Within ML-r2SCAN, monoclinic LiBiO2 (lithium bismuth oxide) [Cc] is found to have an effective hole mass of 1.35 m₀.
triclinic Co16MoO4(TeO6)4(TeO3)3 [P1] was studied in ML-r2SCAN+U+rVV10, where its E_form equals -1.27 eV per atom.
Within ML-PBEsol, cubic Ac3LaO4 (actinium lanthanum oxide) [Pm-3m] is found to have an E_form of -2.75 eV per atom.
a film of cubic TbHg(100) on hexagonal YCuO2(11-20) was studied in ML-r2SCAN+rVV10 with HSE06 band edges (remark: this method failed a lab check; 4f levels left out), where its electron Schottky barrier equals 1.06 eV.